These calculated values have been blurred a little, so none is exact

α-quartz SiO2, Mg in place of one Si atom beside substitutional Al on the Si sublattice by approximate HSE06 (remark: the host may rearrange around Al_Si–Mg_Si(+2); the host may rearrange around Mg_Si(+1); a lower state of Mg_Si(+1) may be missing) → binding energy (positive if they attract) (Al_Si(+1) + Mg_Si(+1) → Al_Si–Mg_Si(+2)) 1.48 eV